compound; space group; functional; result
MnCu5Ga2; P4/mmm; ML-r²SCAN; highest plasma frequency 6.3 eV
Hf6Nb5Co; Immm; ML-r²SCAN; largest spin moment within a sphere 1.4 μB